Surrogate-model predictions

Pnma Sr3SiO(100) on Pm-3m CsAu(110) | ML-predicted r2SCAN+rVV10 | work of interfacial separation: 0.66 J/m^2
interface between Nb(110) and MgTiO3(0001) (ilmenite type) | ML-predicted r2SCAN+rVV10 (remark: this method failed a lab check: a work of adhesion's change between two substrates) | work of separation (WoS): 1.73 J/m^2
tetragonal K2HgO2(001) covered by tetragonal CuAl2(101) | ML-predicted r2SCAN+rVV10 (remark: this method failed a lab check: work of separation) | work of interfacial separation: 0.56 J/m^2
perovskite LaLuO3(111) covered by tetragonal BaTe3(101) | ML-predicted r2SCAN+rVV10 | work of interfacial separation: 0.83 J/m^2
interface between Y(0001) and WB(112) (α-MoB type) | ML-predicted r2SCAN+rVV10 (remark: this method has passed no lab check, and failed one on pairs that react) | work of separation (WoS): 3.69 J/m^2
tetragonal MnIr(110) covered by fcc Th(110) | ML-predicted r2SCAN+rVV10 | work of interfacial separation: 3.6 J/m^2
rhombohedral HgIn(01-12) covered by hexagonal YGa2(0001) | ML-predicted r2SCAN+rVV10 | work of interfacial separation: 2.25 J/m^2
cubic Ge(100) covered by tetragonal Cr5B3(101) | ML-predicted r2SCAN+rVV10 (remark: this method failed a lab check: work of separation) | work of interfacial separation: 2.99 J/m^2
orthorhombic VB(001) covered by rhombohedral Zr3O(10-11) | ML-predicted r2SCAN+rVV10 | work of interfacial separation: 3.96 J/m^2
Ag(001) on HfSi2(101) (C49 structure) | ML-predicted r2SCAN+rVV10 (remark: this method has passed no lab check, and failed one on pairs that react) | work of separation (WoS): 1.97 J/m^2
tetragonal AlGaAs2(001) [zincblende (100)] covered by rock-salt NdSb(100) | ML-predicted r2SCAN+rVV10 (remark: this method failed a lab check: work of separation) | work of interfacial separation: 0.89 J/m^2
tetragonal Hf2Si(001) covered by tetragonal Ta4N5(100) | ML-predicted r2SCAN+rVV10 | work of interfacial separation: 3.91 J/m^2